Calculated results with some random noise added

formula & symmetry & system & method & remark & result \\
\hline
wurtzite GaN & P63mc & complex of one F atom in place of a host N atom and substitutional O on the N site at nearest-neighbour separation & approximate HSE06 & - & thermodynamic charge transition level (+3/+1) from the valence band 1.9 eV \\
wurtzite AlN & - & Ca replacing an Al atom beside Ca replacing an Al atom & approximate HSE06 & - & E(0/-1) − E_VBM 0.43 eV \\
monoclinic HfO2 & - & Sn occupying one Hf site immediately neighbouring one La atom in place of a host Hf atom & approximate HSE06 & - & fixed-charge binding energy (q = 0) 0.68 eV \\
titanium dioxide & I4₁/amd & migration of the vanadium interstitial, anatase, 5+ charge state & approximate r2SCAN & - & energy barrier for three-dimensional migration 1.58 eV \\
4H-SiC & P63mc & nearest-neighbor pair of a H atom at an interstitial site and a H interstitial & approximate HSE06 & - & 0/-2 charge-state transition energy above the VBM 2.67 eV \\
zinc-blende InP & - & complex of Cd at a site normally held by In and one Cd atom in place of a host In atom at nearest-neighbour separation & approximate HSE06 & - & location of ε(-1/-2) above the valence band edge -0.33 eV \\
α-quartz SiO2 & - & F_O-Hf_Si pair & approximate HSE06 & - & binding energy (positive if they attract) (F_O(+1) + Hf_Si(0) → F_O–Hf_Si(+1)) 0.88 eV \\
m-ZrO2 & - & Ca on Zr's site next to N on O's site & approximate HSE06 & the host may rearrange around Ca_Zr–N_O(0) & stabilization energy of the pair in Ca_Zr(-2) + N_O(+2) → Ca_Zr–N_O(0) 0.84 eV \\
tetragonal rutile SnO2 & - & Ga at a site normally held by Sn next to the Sb-on-Sn substitution & approximate HSE06 & - & +2/+1 transition level relative to the CBM (downward) 2.72 eV \\
tetragonal SrTiO3 & I4/mcm & nearest-neighbor pair of a F_O substitution and substitutional Al on the Ti sublattice & approximate HSE06 & sensitive to the host's soft mode; the perfect host can distort, which the reference lacks & charge-conserving binding energy for Al_Ti(0) + F_O(+1) → Al_Ti–F_O(+1) 0.37 eV \\
bixbyite In2O3 & - & F interstitial beside a N_O substitution & approximate HSE06 & N_O–F_i(+4) can rearrange into a lower defect; N_O–F_i(+4) may not be converged; N_O–F_i(+3) can rearrange into a lower defect; N_O–F_i(+3) is lower with its parts further apart; N_O–F_i can rearrange into a lower defect & +4/+3 ionization level above the VBM 0.87 eV \\
hexagonal La2O3 & P-3m1 & single N atom replacing O as a nearest neighbour of one Sr atom in place of a host La atom & approximate HSE06 & the host may rearrange around N_O–Sr_La(+2) & transition level above valence band (+3/+2) 1.81 eV \\